Estimated by a model fitted to DFT

According to ML-r²SCAN+rVV10, a film of nickel monosilicide (001) on zinc-blende boron nitride (100) (remark: this method failed a lab check: work of separation) has a work of separation of 2.96 J/m^2.
At the ML-r²SCAN+rVV10 level, a film of copper aluminum disulfide (101) on BaMg2Sb2(0001) shows a work of separation of 0.7 J/m^2.